We used a machine-learned model to estimate what the named method would give for every value below; these are not calculations or measurements. Some random noise has been added.

With exchange and correlation described by estimated hybrid DFT (HSE06), the binding energy (positive if they attract) (between neutral defects) for the B_Mg–V_Mg complex in B1 magnesia is 5.6 eV.
For Ta on Si's site next to interstitial Au in zinc-blende SiGe (F-43m, an ordered alloy), we find the estimated hybrid DFT (HSE06) E_b (neutral pair from neutral constituents, positive = bound) to be 3.70 eV.
The interstitial trapping energy (energy before capture minus energy after, neutral charge states throughout) for zinc at an interstitial site bound to a single Se3V defect in diamond-cubic Ge, according to estimated hybrid DFT (HSE06), is 2.86 eV.
Here the solute segregation energy (energy with the dopant at its preferred interface site less that with it in the semiconductor) for a single oxygen interstitial placed at the Pt3Pb-on-Si(100) interface (remark: an idealized interface) is given by estimated DFT (r2SCAN) as -0.6 eV.
In the case of the La(111)/B-ended aluminium diboride-structured ZrB2(0001) interface with sulfur at 0.43 monolayer coverage (remark: not checked against measurements), the relaxed separation work (lower of the values for leaving the impurity on the film or on the substrate) from estimated DFT (r2SCAN) is 3.6 J m⁻².
Method: estimated DFT (r2SCAN); property: interface segregation energy (lowest-energy interface site minus semiconductor bulk site); structure: hydrogen at an interstitial site placed at the Sc3Si5 (AlB2 type with ordered vacancies)-on-Si(100) interface (remark: an idealized interface); value: -1.46 eV.
